BiTi/amorphous alumina, with 4.5 O/nm² at the interface by ML-r2SCAN (remark: a learned potential made the glass) → unrelaxed W_sep 2.04 J/m2
Pt3Cu/amorphous zirconia, with 7 O/nm² at the interface by ML-r2SCAN (remark: a learned potential made the glass) → unrelaxed W_sep 2.19 J/m2
TiZr/amorphous alumina, with 4.5 O/nm² at the interface by ML-r2SCAN (remark: a learned potential made the glass) → unrelaxed W_sep 2.97 J/m2
beryllium/amorphous silica by ML-r2SCAN (remark: a learned potential made the glass) → unrelaxed W_sep 1.79 J/m2
crystalline NbTaC2 on amorphous ZrO2 with 4.5 O/nm² between them by ML-r2SCAN (remark: a learned potential made the glass) → unrelaxed W_sep 3.40 J/m2
crystalline W3Cr/amorphous alumina, with 4.5 O/nm² at the interface by ML-r2SCAN (remark: a learned potential made the glass) → unrelaxed W_sep 1.91 J/m2
Sb3Co on amorphous HfO2 by ML-r2SCAN (remark: a learned potential made the glass) → unrelaxed W_sep 0.27 J/m2
SiC on amorphous ZrO2 by ML-r2SCAN (remark: a learned potential made the glass) → unrelaxed W_sep 3.02 J/m2